A fitted model's guesses for known or invented materials (not first-principles results)

Task: estimate the ML-HSE06 result for Nb substituting for Tc in monoclinic BiTa$_7$V$_7$TcO$_{40}$ (Cm) (remark: further charges may be stable).
Answer: (0/1-) level relative to the valence band maximum 0.99 eV

Task: estimate the ML-HSE06 result for amorphous Ge29Si13Sb18S28Te12 (remark: a learned potential made the glass).
Answer: predicted band gap (tail states excluded) 1.64 eV

Task: estimate the ML-r²SCAN+rVV10 with HSE06 band edges result for antisite Se on the Zn sublattice in tetragonal MgZnSe$_2$ (P$\bar{4}$m2) (under the most favorable growth conditions for the defect) (remark: further charges may be stable).
Answer: ΔH$_f$ (E$_F$ = E$_{VBM}$ + E$_g$/2) 1.68 eV

Task: estimate the ML-PBEsol result for orthorhombic Cu$_2$NiGe (Pmmn).
Answer: ρ(300 K) 8.7 uOhm cm